double-layer ZrCl2; ML-r2SCAN+rVV10 (remark: this method failed a lab check); work of separation W_sep: 0.251 J/m²
interface of InxAl1−xAs (x = 0.375) with MgSe, pseudomorphic on InP(001); ML-HSE06+SOC (remark: this method failed a lab check); barrier height for electrons going from In0.375Al0.625As to MgSe: 0.22 eV
Bi3OTe2 [C2/m]; ML-r2SCAN+rVV10; compression modulus: 31.0 GPa
Hg3Cd4O6(OH)Cl [P2/m]; ML-G0W0 with spin-orbit coupling; predicted VBM–CBM gap: 2.27 eV
Ba3Al2O5S [P4/mmm], O migration by the vacancy mechanism, charge: -2, path: the easiest; ML-HSE06 on a learned potential's paths; migration barrier: 0.62 eV
TiZn on amorphous Al2O3; ML-DFT-r2SCAN (remark: a learned potential made the glass; this method failed a lab check); Φm,eff: 3.85 eV
rock-salt TbAs (100)/rhombohedral InSe (0001) Schottky contact; ML-r2SCAN+rVV10 with HSE06 band edges (remark: this method failed a lab check; 4f levels left out); electron Schottky barrier: -0.26 eV
Sn15HfS32 [No. 47]; ML-DFT-r2SCAN; ΔHf: -0.55 eV atom⁻¹
RuCeGe2 [No. 63]; ML-DFT-r2SCAN; compression modulus: 109 GPa
amorphous titanium tantalum lanthanum oxide (Ti0.69Ta0.2La0.11O2.045); ML-r2SCAN+rVV10 (remark: a learned potential made the glass); Young's modulus: 110 GPa
Al2SiO5 [Pnnm], Cl on O's site, in the growth that favours it most; ML-r2SCAN with HSE06 band edges (remark: further charges may be stable); formation energy (EF = Eg/2): 1.40 eV
Cu2SiTe3 [No. 36], temperature: 300; ML-DFT-r2SCAN; isotopically pure average lattice thermal conductivity at room temperature (r2SCAN, BTE): 7.2 W/(m·K)
interface of Hg0.3125Zn0.1875Mg0.5S0.4375Se0.3125Te0.25 with GaSb, pseudomorphic on In0.5625Al0.4375As(001); ML-HSE06+SOC (remark: this method failed a lab check); barrier height for electrons going from Hg0.3125Zn0.1875Mg0.5S0.4375Se0.3125Te0.25 to GaSb: 0.59 eV
NbAuF6 [No. 148]; ML-r2SCAN+U and HSE06; static dielectric constant: 7.3
hexagonal InGaO3 (0001)/cubic BaSnO3 (100) heterostructure, fit 3; ML-r2SCAN+rVV10 with HSE06 band edges; barrier height for holes going from InGaO3 to BaSnO3: -0.60 eV
SrLa2Nb2WO12 [I41/a]; ML-DFT-r2SCAN; me*: 6.1 m₀
Zn3AgTi2 [No. 123]; ML-DFT-r2SCAN; compression modulus: 112 GPa
HfAg5Mo6 [No. 71], (012) surface; ML-DFT-r2SCAN; WF: 4.18 eV
KNa2VS4 [I-42m]; ML-DFT-r2SCAN; modulus of elasticity in shear: 10.0 GPa
Hf2Pd on InAs(001); ML-r2SCAN with HSE06 band edges (remark: this method failed a lab check); electron Schottky barrier: -0.45 eV
nickel diphosphide [No. 58], (101) surface; ML-RPBE; adsorption energy of atomic oxygen at the GGA-RPBE level: 0.77 eV
Ca3Sr8BaAs8 [No. 8], calcium antisite on the arsenic site (CaAs); ML-DFT-HSE06 (remark: further charges may be stable); (0/-) acceptor level above the valence band: 1.47 eV
interface of K0.5Ag0.5Ta0.5Nb0.5O3 with LaAlxY1−xO3 (x = 0.5), pseudomorphic on BaSn0.5Ti0.5O3(001); an ML model of a dielectric-dependent hybrid+SOC (remark: this method failed a lab check); barrier height for electrons going from K0.5Ag0.5Ta0.5Nb0.5O3 to LaAl0.5Y0.5O3: 3.24 eV
Ta3VZn4Ru4Pt2Rh9 [P-1]; ML-DFT-r2SCAN; modulus of elasticity in shear: 109 GPa